# Neural-network predictions for materials that may not exist (not simulated directly)

According to ML-r2SCAN+rVV10, melt-quenched amorphous Si0.47Al0.22Ge0.2B0.11Ox (remark: a learned potential made the glass) has a formation energy of -2.68 eV/atom.
According to ML-r2SCAN+rVV10, melt-quenched amorphous Si0.906C0.094:H (15 at.% H, density 2.357 g/cm³) (remark: a learned potential made the glass) has a formation energy of 0.24 eV/atom.
According to ML-r2SCAN, a-Ca–Zr–Hf (81 at.% Ca, 16 at.% Zr and 3 at.% Hf) (remark: a learned potential made the glass) has a formation energy of 0.15 eV/atom.
According to ML-r2SCAN+rVV10, melt-quenched amorphous Y0.56Sr0.18La0.13Mg0.13Ox (remark: a learned potential made the glass) has a formation energy of -3.54 eV/atom.
At the ML-r2SCAN+rVV10 level, melt-quenched amorphous Ta–Ag–Se (21 at.% Ta, 18 at.% Ag and 61 at.% Se) (remark: a learned potential made the glass) shows a formation energy of -0.52 eV/atom.
At the ML-r2SCAN+rVV10 level, amorphous Pd72La28 oxynitride with 33% N (remark: a learned potential made the glass) shows a formation energy of -1.37 eV/atom.
According to ML-r2SCAN+rVV10, melt-quenched amorphous Zn0.42Mg0.27Ta0.22W0.09Ox (remark: a learned potential made the glass) has a formation energy of -2.44 eV/atom.
At the ML-r2SCAN+rVV10 level, melt-quenched amorphous titanium zirconium oxide (Zr/(Ti+Zr) = 0.18) (remark: a learned potential made the glass) shows a formation energy of -3.37 eV/atom.
At the ML-r2SCAN+rVV10 level, melt-quenched amorphous Ge–Te–S (36 at.% Ge, 26 at.% Te and 38 at.% S) (remark: a learned potential made the glass) shows a formation energy of -0.13 eV/atom.
According to ML-r2SCAN+rVV10, melt-quenched amorphous Mg–Ag–Te–Se (35 at.% Mg, 6 at.% Ag, 24 at.% Te and 35 at.% Se) (remark: a learned potential made the glass) has a formation energy of -0.77 eV/atom.
At the ML-r2SCAN+rVV10 level, melt-quenched amorphous HfSiYOx (Hf:Si:Y = 76:18:6) (remark: a learned potential made the glass) shows a formation energy of -3.59 eV/atom.
According to ML-r2SCAN+rVV10, melt-quenched amorphous Ta–Ge–Se (57 at.% Ta, 20 at.% Ge and 23 at.% Se) (remark: a learned potential made the glass) has a formation energy of -0.31 eV/atom.
At the ML-r2SCAN+rVV10 level, amorphous Al38Si35Ir27 oxide (remark: a learned potential made the glass) shows a formation energy of -2.70 eV/atom.
At the ML-r2SCAN+rVV10 level, amorphous B87Si13 oxynitride with 48% N (remark: a learned potential made the glass) shows a formation energy of -1.73 eV/atom.
According to ML-r2SCAN+rVV10, melt-quenched amorphous In–Ge–Te–Se (7 at.% In, 7 at.% Ge, 28 at.% Te and 58 at.% Se) (remark: a learned potential made the glass) has a formation energy of -0.08 eV/atom.
At the ML-r2SCAN+rVV10 level, melt-quenched amorphous Si0.49Zn0.37Ge0.14Ox (remark: a learned potential made the glass) shows a formation energy of -2.37 eV/atom.